Predictions of a model fitted to DFT (not first-principles results).

formula  space group  functional  worst-axis resistivity scaling figure of merit ρ_0 × λ [×10⁻¹⁶ Ω m²]
tetragonal Ti3MgCo2  P4/mmm, tetragonal  ML-r2SCAN  37.1
Sc2Ta10Si8Ni13B4  P2/m  ML-r2SCAN  46.9